Rough figures, taken from calculations and perturbed at random

Formula	Space group	System	Method	Result
monoclinic hafnium dioxide	-	lanthanum–niobium defect pair (La_Hf–Nb_Hf)	approximate DFT-HSE06	association energy (La_Hf⁻ + Nb_Hf⁻ ⇌ (La_Hf–Nb_Hf)²⁻, > 0 is attractive) 0.11 eV
4H-SiC	P63mc	As on Si's site next to vanadium (V, which isn't a vacancy) on Si's site	approximate DFT-HSE06	(+/0) level relative to the valence band maximum 1.27 eV